Surrogate-model predictions

ML-estimated HSE06 predicts that the 0 state of As on interstitial sites in SiC (F-43m) (3C) has an energy barrier for diffusion (excluding formation) of 1.7 eV.